Q: What does ML-DFT-r2SCAN give for SnGa3RbPO7 (space group #11)?
A: The predicted band gap is 1.52 eV.

Task: estimate the ML-r2SCAN+rVV10 result for monolayer Bi2Se3 on Au(111).
Answer: unrelaxed work of separation W_sep 0.64 J/m²